Machine-learning estimates, not calculations

Crystal & Symmetry & System & Theory & Remark & Result \\
\hline
4H-SiC & - & Ga on Si's site next to S on Si's site & ML-predicted HSE06 & shallow levels aren't counted & CBM-referenced depth of ε(0/-1) 0.39 eV \\
monoclinic HfO2 & - & one Be atom in place of a host Hf atom immediately neighbouring the Sc_Hf substitutional defect & estimated HSE06 & shallow levels aren't counted & -1/-3 level, VBM-referenced 1.81 eV \\
zinc-blende GaP & F-43m & Hf on Ga's site next to interstitial Be & ML-estimated HSE06 & - & E_B (neutral) 0.4 eV \\
wurtzite ZnO & P63mc & Nb at a Zn site paired with interstitial Li & ML-estimated HSE06 & - & fixed-charge binding energy for Nb_Zn(+1) + Li_i(+1) + e⁻ → Nb_Zn–Li_i(+1) -0.44 eV \\
zinc-blende GaAs & - & nearest-neighbour configuration of one Se atom in place of a host As atom and the V_Ga defect & estimated HSE06 & shallow levels aren't counted & energy of the -1/-2 transition below the conduction band bottom 0.9 eV \\
Si-I & - & Mn substituting for Si paired with Mn substituting for Si & ML-HSE06 & shallow levels aren't counted & +1/0 level, VBM-referenced 0.21 eV \\
monoclinic Ga2O3 & - & Re atom occupying a Ga site beside a La atom occupying a Ga site & ML-HSE06 & - & energy gain upon La_Ga(0) + Re_Ga(+3) → La_Ga–Re_Ga(+3) 0.05 eV \\
Y2O3 & Ia-3 & Nb migration by the vacancy mechanism, bixbyite, on Y's site, paired with a vacancy of Y, charge -3 & estimated r2SCAN & - & energy barrier for diffusion (excluding formation) 2.97 eV \\
wurtzite AlN & - & one Zr atom in place of a host Al atom directly beside Mn substituting for Al & ML-estimated HSE06 & - & E_B (neutral) 3.06 eV \\
wurtzite GaN & P63mc & Ga interstitial adjacent to the Be interstitial & estimated HSE06 & shallow levels aren't counted & +3/+2 level relative to the VBM 2.51 eV \\
crystalline InGaZnO4, with Ga and Zn ordered in rows & - & Na atom occupying a Ga site next to Te substituting for O & estimated HSE06 & - & binding energy (positive if they attract) (Na_Ga(0) + Te_O(+2) → Na_Ga–Te_O(+2)) 3.68 eV \\
θ-Al2O3 & C2/m & Hf on Al's site next to Mo on Al's site & ML-estimated HSE06 & shallow levels aren't counted & E(+1/0) − E_VBM 4.91 eV \\
diamond & - & Ge replacing a C atom beside Cl at a C site & ML-predicted HSE06 & - & defect-pair binding energy for Cl_C(-1) + Ge_C(0) → Cl_C–Ge_C(-1) 1.04 eV \\
α-quartz SiO2 & - & F_i-Li_i pair & surrogate HSE06 & shallow levels aren't counted & +1/0 level below the conduction band minimum 7.01 eV \\
hexagonal BN & - & vacancy left by a missing B atom and Y occupying one B site side by side & estimated HSE06 & shallow levels aren't counted & transition level above valence band (-1/-2) 3.88 eV \\
HfZrO4 & Pc & interstitial Fe diffusion, ordered ferroelectric, charge +2 & ML-estimated r2SCAN & - & long-range migration barrier 2.34 eV \\